Machine-learned estimates follow: all values approximate what the named method would give, and none is a calculation or measurement. Some random noise has been added.

Modelling the defect in Si (silicon) made by adding interstitial platinum to the dopant-decorated vacancy Mg4V (remark: all defects neutral) with surrogate HSE06, one finds that the incremental interstitial binding energy is 2.55 eV.
The table lists the surrogate HSE06 association energy (neutral pair from neutral constituents, energy cost of separating the pair) for Ni_Ge-Fe_i in diamond-cubic germanium (Fd-3m) as about 1.8 eV.
In the surrogate HSE06 description of a vacancy with three As and one Ga on neighbouring lattice sites in silicon, the vacancy-dopant cluster binding energy (amount by which the neutral cluster lies below all its isolated neutral parts) is 6.4 eV.
Estimated trapping energy (energy released when the neutral cluster binds one more neutral interstitial) for germanium containing one sodium atom in an interstitial position attached to the vacancy-dopant cluster Be4V (surrogate HSE06): 2.51 eV.
Evaluating the binding energy E_b for neutral defects (energy released on pairing) for the (Al_i–Al_Si) defect complex in zinc-blende SiGe (chemically ordered alloy) with surrogate HSE06 gives 1.6 eV.
If surrogate r2SCAN is used for a single cobalt interstitial at the junction of rhenium monosilicide (relaxed from COD 4124670) and silicon(111) (remark: an idealized interface), the resulting bulk-to-interface transfer energy (dopant energy at the best interface site minus that in the semiconductor) is about -2.4 eV.
For the solute segregation energy (energy with the dopant at its preferred interface site less that with it in the semiconductor) of antimony on a host lattice site in the interfacial region of Ta₃Sn (relaxed from COD 4123983)/silicon(111) (remark: an idealized interface), surrogate r2SCAN yields -0.8 eV.
Based on surrogate r²SCAN+rVV10, the relaxed interfacial work of separation for the copper(001)/zirconium carbide (110) interface after the addition of titanium at a coverage of 1/4 ML (remark: this method has passed no lab check, and failed one on pairs that react) is estimated at 3.3 J m⁻².
Entry for a Zn–Hf defect pair (Zn_i–Hf_i) in zinc-blende SiC: surrogate HSE06 E_bind (positive if bound) for neutral pair from neutral constituents = about 1.2 eV.
